Machine-learning estimates, not calculations

{"formula": "RuO2(101) [P42/mnm]/Be(10-10) [P63/mmc] interface", "xc": "estimated r2SCAN+rVV10", "work of separation W_sep [J m-2]": 3.93}
{"formula": "Pm-3n Nb3Te(111) on P-3m1 Er2O2Se(0001)", "xc": "estimated r2SCAN+rVV10", "remark": "this method failed a lab check: work of separation", "work of separation W_sep [J m-2]": 2.03}
{"formula": "HfSiS(001) [P4/nmm]/Mo3Te4(10-11) [R-3] interface", "xc": "estimated r2SCAN+rVV10", "work of separation W_sep [J m-2]": 0.51}
{"formula": "SrMg(111) [Pm-3m]/MgSiAs2(100) [I-42d] interface", "xc": "estimated r2SCAN+rVV10", "remark": "this method failed a lab check: work of separation", "work of separation W_sep [J m-2]": 2.11}
{"formula": "Hf2S(10-12) [P63/mmc]/Ag2SiS3(001) [P21/c] interface", "xc": "estimated r2SCAN+rVV10", "remark": "this method failed a lab check: work of separation", "work of separation W_sep [J m-2]": 2.08}
{"formula": "Na(100) [Im-3m]/Ti2GaN(0001) [P63/mmc] interface", "xc": "estimated r2SCAN+rVV10", "work of separation W_sep [J m-2]": 1.44}
{"formula": "InF3(10-14) [R-3c]/ZnSiN2(010) [Pna21] interface", "xc": "estimated r2SCAN+rVV10", "work of separation W_sep [J m-2]": 2.08}
{"formula": "BaHfN2(001) [P4/nmm]/KBr(100) [Fm-3m] interface", "xc": "estimated r2SCAN+rVV10", "work of separation W_sep [J m-2]": 0.32}